compound & functional & free energy change per solute atom on segregation from the bulk to grain boundaries [eV] \\
\hline
La in the Ti matrix (T = 600 K) & ML-r2SCAN & -0.4 \\
Ta in the Al matrix (T = 700 K) & ML-r2SCAN & -0.3 \\
Zn in the Ag matrix (T = 600 K) & ML-r2SCAN & -0.1 \\
Sc in Ti at 600 K & ML-r2SCAN & -0.1 \\
V in the Rh matrix (T = 500 K) & ML-r2SCAN & -0.1 \\
As in the Al matrix (T = 550 K) & ML-r2SCAN & -0.5 \\
Tc in the Ni matrix (T = 850 K) & ML-r2SCAN & -0.2 \\
Au in the Pt matrix (T = 400 K) & ML-r2SCAN & -0.2 \\